Formula  Symmetry  Method  Result
triclinic BaCo(SeO4)2  P-1  ML-r2SCAN+U and HSE06  ion-clamped dielectric constant 3.0
hexagonal ScCS3  P-6m2  ML-DFT (r2SCAN)  electronic dielectric permittivity εel (r2SCAN meta-GGA) 5.7
triclinic Ca2Ac2Si2Te6O27  P-1  ML-HSE06, on the structure from r2SCANh  ε∞ (HSE06) 3.3
monoclinic Cd2BeTe3  Cc  ML-DFT (r2SCAN)  ion-clamped dielectric constant 7.5
monoclinic SrCr2F8  C2/m  ML-DFT (r2SCAN)  ion-clamped dielectric constant 2.5
monoclinic Ca2Fe2CoO6  P2_1/c  ML-r2SCAN+U and HSE06  ion-clamped dielectric constant 4.5
orthorhombic CH3ZnO3  Pna2_1  ML-r2SCAN and r2SCAN+rVV10  ion-clamped dielectric constant 2.5
triclinic C10H11NTe  P-1  ML-DFT (r2SCAN)  electronic dielectric permittivity εel (r2SCAN meta-GGA) 3.5
tetragonal KGaSnTe4  I-4  ML-hybrid DFT (HSE06)  ion-clamped dielectric constant 7.2
monoclinic Ba2Cu(BrO4)2  C2/m  ML-hybrid DFT (HSE06)  ion-clamped dielectric constant 3.1
tetragonal Ag2BeSnS4  I-4  ML-hybrid DFT (HSE06)  ion-clamped dielectric constant 6.1
Al3Ge9W6N25  P63/mmc  ML-hybrid DFT (HSE06)  ion-clamped dielectric constant 6.4